Neural-network predictions:

SnBiSb₄Te₈ (R3̄m)
functional: ML-DFT (r2SCAN)
intrinsic resistivity at 300 K: 122 uOhm cm

Ag₂GaAlS₄ (I4̄), substitutional Mg impurity at the Ga site
functional: ML-r²SCAN with HSE06 band edges
remark: further charges may be stable
acceptor ionization energy (0/−): 0.31 eV

K₂Ca₂MgMoN₁₄ (P1̄), (1 1 1̄) surface, from the bulk band edges
functional: ML-DFT (r2SCAN)
valence band maximum below the vacuum level: 4.41 eV

P21/c As2Se3(010) on Fm-3m PrN(100)
functional: ML-r²SCAN+rVV10
remark: this method failed a lab check
work of separation W_sep: 0.66 J/m^2

amorphous Mg25Ge10Te19Se46
functional: ML-r²SCAN+rVV10
remark: a learned potential made the glass
formation energy: -0.58 eV/atom

BiRhTeO6 (P-31c)
functional: ML-HSEsol
predicted band-gap energy: 2.84 eV

a-Sc₀.₆Nb₀.₄O₁.₉/Ge interface
functional: ML-r²SCAN with hybrid band edges
remark: a learned potential made the glass; this method failed a lab check
ΔEc (Sc₀.₆Nb₀.₄O₁.₉ relative to Ge): 1.74 eV

Lu3SbO7 (P-1), Lu–Sb antisite pair, charge: 0
functional: ML-DFT (r2SCAN)
antisite pair formation energy (nearby sites): 2.01 eV